Estimated by a model fitted to DFT

{"compound": "InTe(100) (Fm-3m)/Al(100) (Fm-3m) interface", "method": "ML-estimated r2SCAN+rVV10", "W_sep [J/m²]": 0.9}
{"compound": "TiN(100) (Fm-3m)/AgCl(100) (Fm-3m) interface", "method": "ML-estimated r2SCAN+rVV10", "remark": "this method failed a lab check: work of separation", "W_sep [J/m²]": 1.01}
{"compound": "AlB2(0001) (P6/mmm)/MoTe2(0001) (P63/mmc) interface", "method": "ML-estimated r2SCAN+rVV10", "remark": "this method failed a lab check: work of separation", "W_sep [J/m²]": 0.44}
{"compound": "Sb(0001) on a TiSi(001) substrate", "method": "ML-estimated r2SCAN+rVV10", "remark": "this method has passed no lab check, and failed one on pairs that react", "W_sep [J/m²]": 1.02}
{"compound": "Im-3m W(110) on Cmc21 Ag5SbS4(010)", "method": "ML-estimated r2SCAN+rVV10", "remark": "this method failed a lab check: work of separation", "W_sep [J/m²]": 3.12}
{"compound": "ZrS2(0001) (P-3m1)/Mg2Sn(110) (Fm-3m) interface", "method": "ML-estimated r2SCAN+rVV10", "W_sep [J/m²]": 0.57}
{"compound": "P63/mmc Co(0001) on C2/c SnNb2O6(001)", "method": "ML-estimated r2SCAN+rVV10", "remark": "this method failed a lab check: work of separation", "W_sep [J/m²]": 1.54}
{"compound": "ZrTe(10-11) (P-6m2)/AlGaN2(100) (Pmc21) [wurtzite (11-20)] interface", "method": "ML-estimated r2SCAN+rVV10", "remark": "this method failed a lab check: work of separation", "W_sep [J/m²]": 1.9}
{"compound": "La(111) on Mg-ended MgB2(0001) (aluminium diboride structure)", "method": "ML-estimated r2SCAN+rVV10", "remark": "this method has passed no lab check, and failed one on pairs that react", "W_sep [J/m²]": 1.8}
{"compound": "CoO(100) (Fm-3m)/LaSF(001) (P4/nmm) interface", "method": "ML-estimated r2SCAN+rVV10", "W_sep [J/m²]": 0.69}
{"compound": "Ta2C(10-10) (P-3m1)/IrGe4(10-11) (P3121) interface", "method": "ML-estimated r2SCAN+rVV10", "W_sep [J/m²]": 3.74}
{"compound": "IrGe(001) (Pnma)/Ni2B(211) (I4/mcm) interface", "method": "ML-estimated r2SCAN+rVV10", "W_sep [J/m²]": 3.48}